Surrogate-model predictions

ML-predicted r²SCAN+rVV10 gives cubic SrZrO3(100)/tetragonal Sr4As2O(001) a work of interfacial separation of 1.3 J/m^2. ML-predicted r²SCAN+rVV10 gives inverse perovskite Ti3InN(100)/cubic MgAl2O4(100) (remark: this method failed a lab check: work of separation) a work of interfacial separation of 2.4 J/m^2. ML-predicted r²SCAN+rVV10 gives rhombohedral Sb2Te2Se(0001)/rhombohedral KBrO3(11-20) a work of interfacial separation of 0.2 J/m^2. ML-predicted r²SCAN+rVV10 predicts that hexagonal Sm(0001)/hexagonal TaSi2(10-10) has a work of interfacial separation of 3.3 J/m^2. ML-predicted r²SCAN+rVV10 gives orthorhombic Ba2ZnAs2(010)/cubic Ag2O(110) a work of interfacial separation of 1.7 J/m^2. ML-predicted r²SCAN+rVV10 gives Fm-3m Ca(110) on P4/mmm MnPd(001) a work of interfacial separation of 2.4 J/m^2. ML-predicted r²SCAN+rVV10 predicts that cubic BaNbO3(110)/trigonal Ti2O(10-10) has a work of interfacial separation of 2.8 J/m^2. ML-predicted r²SCAN+rVV10 predicts that hexagonal Re(10-10)/α-Al(110) has a work of interfacial separation of 3.9 J/m^2.